Estimated by a model fitted to DFT

[ML-predicted hybrid DFT (HSE06)] 4H-CSi, K_i-Ga_C pair: binding energy E_b (> 0 is attractive) for (Ga_C-K_i)⁺² formed from Ga_C⁺¹ + K_i⁺¹ = 0.1 eV
[ML-hybrid DFT (HSE06)] zircon-type HfO4Si, Zn_Si-Ga_Si pair: binding energy E_b (> 0 is attractive) for (Ga_Si-Zn_Si)⁺² formed from Ga_Si⁺¹ + Zn_Si⁺¹ = 0.35 eV